Estimates from a network trained on simulations:

Calculations on Al at the Te position (Al_Te) in cadmium telluride (P63mc, hexagonal) with an ML model of the study of a defect (r²SCAN+rVV10, against HSE06's band edges) (remark: further charges may be stable) yield a formation energy of the defect with the Fermi level at mid-gap, under growth conditions that favour it of 2.6 eV. With ML-HSE06 with spin–orbit coupling, we obtain for the interface of InAsP (P fraction 0.6875) with GaAsSb (Sb fraction 0.5), pseudomorphic on In0.625Al0.375As(001) (remark: this method failed a lab check) a valence band offset Ev(first layer) − Ev(second layer) of -0.6 eV. With ML-r²SCAN, we obtain for the a-SiO2/a-HfO2 interface with Tb–Ag oxide interlayer (cation ratio 75:25) (remark: a learned potential made the glass; this method failed a lab check; the HfO2 is largely crystalline) a Vth change of -0.70 V. Calculations on Mo-doped Pd at 450 K with ML-r²SCAN yield a Gibbs energy of GB segregation of -0.2 eV. With ML-r²SCAN+rVV10, we obtain for Bi7As9O23 (P1, triclinic) a predicted Eg of 2.5 eV. Calculations on iron(III) tantalate (Pbcn, orthorhombic) (at 300 K) with ML-r²SCAN yield a lattice thermal conductivity κ_pure of isotopically pure material of 7 W/(m K). Calculations on an O interstitial (O_i) in BaGa2Ge2O8 (P21/c, monoclinic) with ML-r²SCAN with HSE06 band edges (remark: further charges may be stable) yield a (+/0) defect level above the top of the valence band of 1.4 eV. Calculations on an O vacancy (Vac_O) in indium vanadate (I41/a, tetragonal) (in the growth that favours it most) with ML-r²SCAN with HSE06 band edges (remark: further charges may be stable) yield a defect formation enthalpy with the Fermi energy at midgap of 0.0 eV. With ML-r²SCAN, we obtain for Nb6MnIn (Pm-3, cubic) a formation energy from the elements of 0.0 eV per atom. Calculations on the (010) surface plane of ZrGe11N16 (Pm, monoclinic) with ML-r²SCAN yield an E_surf of 1.8 J m-2. With ML-r²SCAN+rVV10, we obtain for the δ-MoN-type MoN(0001)–Cu3Au(111) interface (remark: this method failed a lab check) a work of separation of 2.4 J m-2. With ML-r²SCAN+rVV10, we obtain for KLiOsBr6 (P-31c, trigonal) a predicted Eg of 0.4 eV.